| formula | functional | remark | result |
|---|---|---|---|
| a-SiO2/a-HfO2 heterostructure with a ternary oxide interlayer of 75 cation% Sc and 25 cation% Li | ML-DFT-r2SCAN | a learned potential made the glass; this method failed a lab check; the HfO2 is largely crystalline | V_t shift -0.406 V |
| Ba0.5Sr0.5Hf0.75Ti0.25O3/KTaO3 on Sr0.5Ca0.5HfO3(001) | an ML model of a dielectric-dependent hybrid with spin–orbit coupling | this method failed a lab check | E_v(Ba0.5Sr0.5Hf0.75Ti0.25O3) - E_v(KTaO3) -0.23 eV |